Machine-learning estimates, not calculations

{"compound": "cubic Ag2O(100)/tetragonal BaS3(001) junction", "method": "estimated r2SCAN+rVV10", "work of interfacial separation [J m⁻²]": 1.09}
{"compound": "B27-TiB(001)/cubic Li2Se(110) junction", "method": "estimated r2SCAN+rVV10", "remark": "this method failed a lab check: work of separation", "work of interfacial separation [J m⁻²]": 1.28}
{"compound": "antifluorite Ir2P(110)/ilmenite-type CaSnO3(0001) junction", "method": "estimated r2SCAN+rVV10", "remark": "this method failed a lab check: work of separation", "work of interfacial separation [J m⁻²]": 0.56}
{"compound": "Cmcm YSi(111) on Fd-3m ZrW2(110)", "method": "estimated r2SCAN+rVV10", "work of interfacial separation [J m⁻²]": 3.18}
{"compound": "F-43m BAs(100) on I41/a HfGeO4(001)", "method": "estimated r2SCAN+rVV10", "work of interfacial separation [J m⁻²]": 1.93}
{"compound": "fcc Ag(100)/cubic ZrIr3(111) junction", "method": "estimated r2SCAN+rVV10", "work of interfacial separation [J m⁻²]": 2.95}
{"compound": "rhombohedral Bi(01-12)/bcc W(110) junction", "method": "estimated r2SCAN+rVV10", "work of interfacial separation [J m⁻²]": 2.64}
{"compound": "trigonal CaMg2Bi2(0001)/cubic NaBr(110) junction", "method": "estimated r2SCAN+rVV10", "work of interfacial separation [J m⁻²]": 0.42}
{"compound": "I4/mmm NbPd3(001) on F-43m InSb(110)", "method": "estimated r2SCAN+rVV10", "remark": "this method failed a lab check: work of separation", "work of interfacial separation [J m⁻²]": 2.25}
{"compound": "rhombohedral Bi4Se3(0001)/cubic ScS(100) junction", "method": "estimated r2SCAN+rVV10", "work of interfacial separation [J m⁻²]": 0.72}
{"compound": "Pd(111) on GeO2(110) (rutile structure)", "method": "estimated r2SCAN+rVV10", "remark": "this method failed a lab check: a work of adhesion's change between two substrates", "work of separation (WoS) [J m⁻²]": 1.09}
{"compound": "P6/mmm SrAg5(11-21) on Pnma Pd3B(010)", "method": "estimated r2SCAN+rVV10", "work of interfacial separation [J m⁻²]": 2.54}
{"compound": "hexagonal Zn(10-10)/hexagonal Ni3N(10-11) junction", "method": "estimated r2SCAN+rVV10", "work of interfacial separation [J m⁻²]": 3.85}
{"compound": "rhombohedral PdCoO2(0001)/cubic LiCl(100) junction", "method": "estimated r2SCAN+rVV10", "remark": "this method failed a lab check: work of separation", "work of interfacial separation [J m⁻²]": 1.21}
{"compound": "orthorhombic V3B4(001)/bcc V(100) junction", "method": "estimated r2SCAN+rVV10", "work of interfacial separation [J m⁻²]": 7.1}
{"compound": "orthorhombic Pd2B(101)/SiC(110) [F-43m] junction", "method": "estimated r2SCAN+rVV10", "remark": "this method failed a lab check: work of separation", "work of interfacial separation [J m⁻²]": 2.54}
{"compound": "cubic LaSn3(100)/orthorhombic BaI2(100) junction", "method": "estimated r2SCAN+rVV10", "remark": "this method failed a lab check: work of separation", "work of interfacial separation [J m⁻²]": 0.57}
{"compound": "hexagonal YGa2(0001)/rhombohedral SbI3(0001) junction", "method": "estimated r2SCAN+rVV10", "remark": "this method failed a lab check: work of separation", "work of interfacial separation [J m⁻²]": 2.24}
{"compound": "cubic YSe(100)/cubic NbO(100) junction", "method": "estimated r2SCAN+rVV10", "work of interfacial separation [J m⁻²]": 2.06}
{"compound": "Rh(001) coating on SiC(11−20) (4H structure)", "method": "estimated r2SCAN+rVV10", "remark": "this method failed its lab check", "work of separation (WoS) [J m⁻²]": 4.3}
{"compound": "hexagonal Tc(10-10)/cubic ScAl3(110) junction", "method": "estimated r2SCAN+rVV10", "work of interfacial separation [J m⁻²]": 3.53}
{"compound": "cubic LaRu2(100)/hexagonal Mg(0001) junction", "method": "estimated r2SCAN+rVV10", "work of interfacial separation [J m⁻²]": 2.42}
{"compound": "Fm-3m Ag(110) on F-43m ErNiSb(110)", "method": "estimated r2SCAN+rVV10", "remark": "this method failed a lab check: work of separation", "work of interfacial separation [J m⁻²]": 1.86}
{"compound": "P-62m TaN(11-20) on I4/mcm W5Si3(110)", "method": "estimated r2SCAN+rVV10", "work of interfacial separation [J m⁻²]": 2.98}
{"compound": "tetragonal Hf3Ge(110)/cubic TaIr3(110) junction", "method": "estimated r2SCAN+rVV10", "work of interfacial separation [J m⁻²]": 6.38}
{"compound": "Cmcm Nb2B3(010) on Pmn21 Cu2HgSiS4(110)", "method": "estimated r2SCAN+rVV10", "remark": "this method failed a lab check: work of separation", "work of interfacial separation [J m⁻²]": 2.24}
{"compound": "tetragonal VNi3(101)/tetragonal PtS(110) junction", "method": "estimated r2SCAN+rVV10", "remark": "this method failed a lab check: work of separation", "work of interfacial separation [J m⁻²]": 3.93}
{"compound": "monoclinic Cu2GeSe3(010)/tetragonal CuInS2(110) junction", "method": "estimated r2SCAN+rVV10", "work of interfacial separation [J m⁻²]": 1.19}
{"compound": "Cmcm Hf3AlN(001) on Fm-3m ScS(100)", "method": "estimated r2SCAN+rVV10", "work of interfacial separation [J m⁻²]": 1.47}
{"compound": "Pm-3m ScAl3(110) on F-43m BP(110)", "method": "estimated r2SCAN+rVV10", "remark": "this method failed a lab check: work of separation", "work of interfacial separation [J m⁻²]": 2.28}
{"compound": "cubic Ir3Ge7(100)/half-Heusler YNiSb(100) junction", "method": "estimated r2SCAN+rVV10", "remark": "this method failed a lab check: work of separation", "work of interfacial separation [J m⁻²]": 2.18}
{"compound": "tetragonal SrGa4(112)/cubic ZrIr3(100) junction", "method": "estimated r2SCAN+rVV10", "work of interfacial separation [J m⁻²]": 4.1}